Rough figures, taken from calculations and perturbed at random

Q: What does approximate DFT-r2SCAN give for diffusion of interstitial sulfur in rutile GeO2 (net charge 0)?
A: The ΔE_m ([0 0 1] direction) is 1.08 eV.

Task: estimate the approximate DFT-HSE06 result for diffusion of interstitial manganese in tetragonal SnO (doubly positive, unpaired electrons: 5).
Answer: 2D migration barrier in the (0 0 1) plane 0.67 eV

Q: What does approximate DFT-r2SCAN give for diffusion of interstitial helium in fluorite-type CoSi2?
A: The E_mig for 3D diffusion is 2.85 eV.

Task: estimate the approximate DFT-HSE06 result for diffusion of interstitial boron in bulk 2H-WS2 (singly negative).
Answer: 2D migration barrier in the (0 0 1) plane 2.02 eV